Values estimated by a neural network for materials that may not exist (not simulated directly).

ML-HSE06 with spin–orbit coupling run on Mg0.1875Zn0.8125O/Al0.625Ga0.375N heterojunction grown on Cd0.25Zn0.75O(10−10) (remark: this method failed a lab check) finished: electron barrier from the first layer into the second layer = 0.64 eV
ML-r²SCAN+rVV10 run on Sr3UGa6As2S12 (space group #143) finished: compression modulus = 43.9 GPa
ML-r²SCAN+rVV10 run on C24H35Te2TaO5 (space group #1) finished: average electron effective mass = 12.1 m_e
ML-r²SCAN with HSE06's shift run on HfAlLaON glass (21.8 at.% Hf, 16.2 at.% Al, 4.7 at.% La, 21.8 at.% O and 35.5 at.% N) (remark: a learned potential made the glass; this method failed a lab check) finished: predicted optical gap E_opt from Tauc extrapolation = 3.39 eV
ML-DFT-r2SCAN run on Ca3HfO5 (space group #50) (remark: without LO-TO splitting) finished: highest optical phonon frequency at Γ = 713 cm-1
ML-r²SCAN+rVV10 with HSE06 band edges run on cubic AlP(110) with a monoclinic LaTaO4(001) overlayer finished: hole barrier from the film into the substrate = -2.77 eV
ML-r²SCAN+rVV10 run on MgZn4SiNi2 (space group #194) finished: predicted E_gap = 0.00 eV
ML-r²SCAN+rVV10 run on (10-11)-oriented Nb3SBr4Cl3 surface (space group #156) finished: surface energy γ = 0.36 J m-2
ML-DD-RSH-CAM with spin-orbit coupling run on Fr5KBr6 (space group C2/m) finished: predicted E_gap = 7.02 eV
ML-DFT-r2SCAN run on ScTi4Zn5 (space group #123) (remark: without LO-TO splitting) finished: highest optical phonon frequency at Γ = 280 cm-1
ML-DFT-r2SCAN run on Ca3In9BiTe18 (space group #31) finished: r2SCAN-BTE orientationally averaged lattice thermal conductivity at 300 K in the isotopically pure limit = 0.43 W m-1 K-1
ML-r²SCAN with HSE06 band edges run on PbCu2SnS4 (space group #152), vacant sulfur site, in the growth that favours it most (remark: further charges may be stable) finished: defect formation enthalpy with the Fermi energy at midgap = 0.94 eV